monoclinic La4Ra3O9 in P21
functional: ML-HSE06
predicted band gap: 4.4 eV

triclinic Ba2FTeO6 in P1
functional: ML-HSE06
predicted band gap: 2.2 eV

Co2Te3S in C2/m
functional: ML-HSE06
predicted band gap: 0.0 eV

Te10O3C15 in Cm
functional: ML-HSE06
predicted band gap: 1.0 eV